crystal; symmetry; method; hydrostatic bulk modulus [GPa]
Hf6Zr10Mn9Zn2Ge3; Cmmm; ML-DFT (r2SCAN); 99
V8C4O3; C2/m; ML-DFT (r2SCAN); 233
intermetallic Zr3Rh; Cmcm, orthorhombic; ML-DFT (r2SCAN); 114
intermetallic Mg5PdAg6; Immm, orthorhombic; ML-DFT (r2SCAN); 79
CdIn2Mo3Pt3O18; P2, monoclinic; ML-DFT (r2SCAN); 191
Mn9Ge10Bi8As12Rh6; P422; ML-r2SCAN+rVV10; 80
AuRu(PO4)2; P-1, triclinic; ML-DFT (r2SCAN); 45
olivine-type calcium thiosilicate; -; ML-r2SCAN+rVV10; 49
GdSn2S2F5; P-1, triclinic; ML-DFT (r2SCAN); 36
Bi2As3O10; P21/m, monoclinic; ML-r2SCAN+U; 61
LiLaS2 (lithium lanthanum sulfide); P21/c, monoclinic; ML-DFT (r2SCAN); 59
SrHfSi2B2; P-31m, trigonal; ML-DFT (r2SCAN); 111
Zr3NiCo; Cmcm; ML-DFT (r2SCAN); 123
MnNi2AgAs (manganese nickel silver arsenide); P4/mmm, tetragonal; ML-DFT (r2SCAN); 132
intermetallic VPd3Pt4; I4/mmm, tetragonal; ML-DFT (r2SCAN); 226
Ti3NiRhPtSi3; P-6, hexagonal; ML-DFT (r2SCAN); 190
MgMnAu2; P1; ML-DFT (r2SCAN); 101
intermetallic CuAu6Pt; Cmc21, orthorhombic; ML-DFT (r2SCAN); 164
Pd6AgAs; C2/m; ML-DFT (r2SCAN); 154
CdGaPS; P3m1, trigonal; ML-DFT (r2SCAN); 72
PrIn14BiO24 (praseodymium indium bismuth oxide); P21/m, monoclinic; ML-r2SCAN+rVV10; 159
Na2Ca3Hf3Zn3Pd4; R32, rhombohedral; ML-DFT (r2SCAN); 55
intermetallic ZrCo2Al4; R-3m, rhombohedral; ML-DFT (r2SCAN); 137
ZnMo2As2P3; C2/c, monoclinic; ML-DFT (r2SCAN); 137